Q: What does ML-r2SCAN meta-GGA give for IrYSi in C2/m?
A: The unscreened plasma frequency is 2.9 eV.

Task: estimate the ML-r2SCAN meta-GGA result for Ca2Pd4InMn3 in P-4m2.
Answer: unscreened plasma frequency 3.1 eV

Task: estimate the ML-r2SCAN meta-GGA result for Y3SbTe2 in Fm-3m.
Answer: unscreened plasma frequency ωp from the r²SCAN functional 4.8 eV

Task: estimate the ML-r2SCAN meta-GGA result for Ru6SnAsP3 in Amm2.
Answer: unscreened plasma frequency 2.7 eV

Task: estimate the ML-r2SCAN meta-GGA result for GaMg3Ca2 in R-3m.
Answer: unscreened plasma frequency 5.0 eV

Task: estimate the ML-r2SCAN meta-GGA result for Ni2ScY in Amm2.
Answer: unscreened plasma frequency 4.1 eV

Q: What does ML-r2SCAN meta-GGA give for InNi4As3 in Imm2?
A: The unscreened plasma frequency is 4.4 eV.

Q: What does ML-r2SCAN meta-GGA give for Sc2ZrNi3Mg3 in P-6m2?
A: The unscreened plasma frequency is 3.3 eV.